Machine-learning estimates, not calculations

estimated DFT-HSE06 run on ferroelectric orthorhombic hafnium dioxide, complex formed by a F-for-O substitution and a Lu-for-Hf substitution (FO–LuHf) finished: binding energy Eb (positive means attraction) for F_O• + Lu_Hf′ -> (F_O-Lu_Hf)× = 0.42 eV